Neural-network predictions for materials that may not exist (not calculations)

When CuMn14Ni (Amm2, orthorhombic) is calculated with ML-DFT-r2SCAN, the predicted energy gap including spin-orbit interaction is 0.0 eV.